# ML estimates for materials that may not exist

an ML model of a dielectric-dependent hybrid + spin-orbit coupling run on β-Al1.25In0.25Ga0.5O3/β-Al0.75Ga1.25O3, strained to β-Al0.75In0.25GaO3 (010) (remark: this method failed a lab check) finished: conduction-band offset (β-Al0.75Ga1.25O3 minus β-Al1.25In0.25Ga0.5O3) = 0.03 eV
ML-DFT-r2SCAN run on CaSi2Ni2PdPt3 (space group No. 164) finished: formation enthalpy = -0.67 eV atom⁻¹
ML-DFT-r2SCAN run on Mo2NiCr6HfH11 (space group No. 160), (10-14) surface plane finished: electron work function = 4.12 eV
ML-r²SCAN+rVV10 run on HfCs2I4Br2 (space group No. 44) finished: estimated VBM–CBM gap = 2.50 eV
ML-DFT-HSE06 run on LiInSi2P4 (space group I-4) finished: estimated VBM–CBM gap = 2.06 eV
ML-DFT-r2SCAN run on CdRh2Mn (space group No. 225), (331) surface plane finished: electron work function = 4.34 eV
ML-DFT-r2SCAN run on Os on amorphous HfSiO4 (remark: a learned potential made the glass; this method failed a lab check) finished: WF_eff = 4.71 eV
ML-DFT-r2SCAN run on Be3LaH9 (space group No. 20) finished: hole effective mass mp* = 1.23 m0